Estimates for ideal, clean interfaces

Formula  Theory  Remark  Result
interface between Fe(110) and Mg-terminated MgB2(0001) (aluminium diboride type)  estimated r2SCAN+rVV10  this method has passed no lab check, and failed one on pairs that react  interfacial cleavage energy 3.1 J/m^2
δ-NbN(100)/FeAl3Si2(001) interface  estimated r2SCAN+rVV10  -  work of separation (WoS) 2.6 J/m^2
Ti4O5(100)/Zn2V2O7(111) interface  estimated r2SCAN+rVV10  this method failed a lab check: work of separation  work of separation (WoS) 2.4 J/m^2
Ti3AlC(111)/Mg4Nb2O9(0001) interface  estimated r2SCAN+rVV10  this method failed a lab check: work of separation  work of separation (WoS) 2.3 J/m^2
PrMg2(111)/LaRh2(111) interface  estimated r2SCAN+rVV10  -  work of separation (WoS) 2.4 J/m^2
Hf(0001)/SnF3(111) interface  estimated r2SCAN+rVV10  this method failed a lab check: work of separation  work of separation (WoS) 2.4 J/m^2
In(101)/Po(100) interface  estimated r2SCAN+rVV10  -  work of separation (WoS) 0.7 J/m^2
V(110)/Ba3Nb2O8(0001) interface  estimated r2SCAN+rVV10  this method failed a lab check: work of separation  work of separation (WoS) 0.3 J/m^2
Co2Si(001)/V3Ge(100) interface  estimated r2SCAN+rVV10  -  work of separation (WoS) 4.4 J/m^2
Cu(100)/Sn(100) interface  estimated r2SCAN+rVV10  -  work of separation (WoS) 2.1 J/m^2
TaB2(0001)/Ta2N(0001) interface  estimated r2SCAN+rVV10  -  work of separation (WoS) 7.8 J/m^2
CuAl2(101)/KLuS2(10-14) interface  estimated r2SCAN+rVV10  this method failed a lab check: work of separation  work of separation (WoS) 0.7 J/m^2
PtSi(101)/ScB2(0001) interface  estimated r2SCAN+rVV10  -  work of separation (WoS) 3.9 J/m^2
Pd16S7(110)/SrBi2O4(100) interface  estimated r2SCAN+rVV10  this method failed a lab check: work of separation  work of separation (WoS) 0.9 J/m^2
Pt3Ge(112)/YF3(010) interface  estimated r2SCAN+rVV10  this method failed a lab check: work of separation  work of separation (WoS) 0.4 J/m^2
Sr2Ru3O10(10-1)/monoclinic Al2O3(100) interface  estimated r2SCAN+rVV10  this method failed a lab check: work of separation  work of separation (WoS) 0.9 J/m^2
MgTiO3(10-14)/RbI(110) interface  estimated r2SCAN+rVV10  -  work of separation (WoS) 0.6 J/m^2
P42/mnm CrO2(100) on P-6m2 WC(11-20)  estimated r2SCAN+rVV10  -  work of separation (WoS) 2.7 J/m^2
CuSe2(010)/IrO2(100) interface  estimated r2SCAN+rVV10  -  work of separation (WoS) 1.2 J/m^2
InSb(100)/MgSb2O6(100) interface  estimated r2SCAN+rVV10  -  work of separation (WoS) 0.8 J/m^2
VN(100)/B6P(10-11) interface  estimated r2SCAN+rVV10  this method failed a lab check: work of separation  work of separation (WoS) 1.8 J/m^2
Cu(111)/Ag3PSe4(110) interface  estimated r2SCAN+rVV10  this method failed a lab check: work of separation  work of separation (WoS) 1.3 J/m^2
Ge2ON2(010)/YCrO3(110) interface  estimated r2SCAN+rVV10  -  work of separation (WoS) 2.4 J/m^2
Fm-3m Pt(111) on R-3 La4Ti3O12(01-12)  estimated r2SCAN+rVV10  this method failed a lab check: work of separation  work of separation (WoS) 1.3 J/m^2
Ta(111)/ZnSe(110) interface  estimated r2SCAN+rVV10  this method failed a lab check: work of separation  work of separation (WoS) 2.3 J/m^2
V2AlC(0001)/TbZn(111) interface  estimated r2SCAN+rVV10  -  work of separation (WoS) 3.7 J/m^2
Nb3B4(001)/monoclinic HfO2(11-1) interface  estimated r2SCAN+rVV10  this method failed a lab check: work of separation  work of separation (WoS) 2.3 J/m^2
Y2C(10-14)/CaGeN2(110) interface  estimated r2SCAN+rVV10  this method failed a lab check: work of separation  work of separation (WoS) 2.6 J/m^2
YGe3(010)/CoGa(110) interface  estimated r2SCAN+rVV10  -  work of separation (WoS) 2.8 J/m^2
I4/mmm ZrH2(101) on Pnnm InS(100)  estimated r2SCAN+rVV10  this method failed a lab check: work of separation  work of separation (WoS) 0.9 J/m^2
ZrGe2(010)/In4Se3(010) interface  estimated r2SCAN+rVV10  this method failed a lab check: work of separation  work of separation (WoS) 0.8 J/m^2
LaPb3(100)/Ca3PN(110) interface  estimated r2SCAN+rVV10  this method failed a lab check: work of separation  work of separation (WoS) 0.8 J/m^2